{"compound": "InPd5Sb", "space_group": "P4/mmm, #123", "method": "ML-DFT-r2SCAN", "plasma frequency [eV]": 3.86}